Machine-learning estimates, not calculations

orthorhombic ScGe(001) on an orthorhombic FeP2(001) substrate by surrogate r2SCAN+rVV10 (remark: this method failed a lab check: work of separation) → separation work 2.69 J m-2
P21/m TaSe3(001) on Pa-3 MgTe2(110) by surrogate r2SCAN+rVV10 (remark: this method failed a lab check: work of separation) → separation work 0.39 J m-2
tetragonal CuBSe2(103) on a hexagonal CdS(11-20) substrate by surrogate r2SCAN+rVV10 → separation work 0.68 J m-2
orthorhombic NiGe(101) on a cubic PbS(100) substrate by surrogate r2SCAN+rVV10 (remark: this method failed a lab check: work of separation) → separation work 1.18 J m-2
tetragonal Ta2Ni(211) on a fluorite CaF2(111) substrate by surrogate r2SCAN+rVV10 (remark: this method failed a lab check: work of separation) → separation work 0.86 J m-2
orthorhombic AlO2H(100) on a tetragonal BAsO4(100) substrate by surrogate r2SCAN+rVV10 → separation work 0.46 J m-2
cubic SrTl(100) on a fcc Pd(100) substrate by surrogate r2SCAN+rVV10 → separation work 3.28 J m-2
Im-3m Ta(110) on Pbam Bi2Al4O9(010) by surrogate r2SCAN+rVV10 (remark: this method failed a lab check: work of separation) → separation work 2.02 J m-2
cubic HoTl(111) on a pyrite-type RuTe2(111) substrate by surrogate r2SCAN+rVV10 (remark: this method failed a lab check: work of separation) → separation work 2.62 J m-2
cubic PdCu3(110) on an orthorhombic KCuO2(110) substrate by surrogate r2SCAN+rVV10 (remark: this method failed a lab check: work of separation) → separation work 1.31 J m-2
tetragonal Zr2Si(101) on a tetragonal CdSiAs2(110) substrate by surrogate r2SCAN+rVV10 (remark: this method failed a lab check: work of separation) → separation work 2.39 J m-2
ferroelectric orthorhombic ZrO2(100) on a rhombohedral BaNiF6(10-10) substrate by surrogate r2SCAN+rVV10 → separation work 0.77 J m-2
tetragonal FeNi(101) on a tetragonal CrO2(110) substrate by surrogate r2SCAN+rVV10 → separation work 1.92 J m-2
ferroelectric orthorhombic ZrO2(100) on an orthorhombic CsCuO(100) substrate by surrogate r2SCAN+rVV10 → separation work 1.13 J m-2
P63/mcm Zr5Ge3(10-10) on I41md NbP(001) by surrogate r2SCAN+rVV10 → separation work 4.23 J m-2
cubic LuPd(110) on an orthorhombic Nb2B3(111) substrate by surrogate r2SCAN+rVV10 → separation work 3.31 J m-2
I4/mmm In(101) on Pm-3m Ti3AlN(100) by surrogate r2SCAN+rVV10 → separation work 2.04 J m-2
hexagonal TaS2(0001) on a cubic Mo3Ga(111) substrate by surrogate r2SCAN+rVV10 → separation work 2.36 J m-2
MAX-phase Zr2InN(0001) on a rhombohedral Ba2BiSbO6(11-20) substrate by surrogate r2SCAN+rVV10 (remark: this method failed a lab check: work of separation) → separation work 3.84 J m-2
cubic YZn(100) on a monoclinic Nb6C5(11-1) substrate by surrogate r2SCAN+rVV10 → separation work 3.37 J m-2
orthorhombic YSi(001) on a tetragonal Hf2Ge(211) substrate by surrogate r2SCAN+rVV10 → separation work 2.37 J m-2
cubic LuPd(110) on a hexagonal Ti(10-11) substrate by surrogate r2SCAN+rVV10 → separation work 3.04 J m-2
hexagonal SrAs(10-10) on an orthorhombic Rh2S3(001) substrate by surrogate r2SCAN+rVV10 → separation work 2.3 J m-2
cubic SrMnO3(100) on a tetragonal HfO2(100) substrate by surrogate r2SCAN+rVV10 → separation work 2.17 J m-2
pyrite-type PdSb2(111) on a cubic YMg(111) substrate by surrogate r2SCAN+rVV10 → separation work 3.2 J m-2
tetragonal FeNi(101) on a monoclinic As2Se3(010) substrate by surrogate r2SCAN+rVV10 (remark: this method failed a lab check: work of separation) → separation work 1.78 J m-2
α-MoB(001) on a cubic Mo3Si(100) substrate by surrogate r2SCAN+rVV10 → separation work 4.53 J m-2
hexagonal TiB2(0001) on an orthorhombic IrSi(011) substrate by surrogate r2SCAN+rVV10 → separation work 5.02 J m-2
hexagonal VB2(10-12) on a cubic ScNiBi(110) substrate by surrogate r2SCAN+rVV10 (remark: this method failed a lab check: work of separation) → separation work 3.15 J m-2
tetragonal CuAu(110) on an AlB2-type YSi2(11-20) substrate by surrogate r2SCAN+rVV10 → separation work 2.23 J m-2
rhombohedral BaSiF6(10-10) on a Ruddlesden-Popper Ba2ZrS4(001) substrate by surrogate r2SCAN+rVV10 → separation work 0.44 J m-2
perovskite Ti3AlC(100) on an orthorhombic BiInO3(110) substrate by surrogate r2SCAN+rVV10 (remark: this method failed a lab check: work of separation) → separation work 2.64 J m-2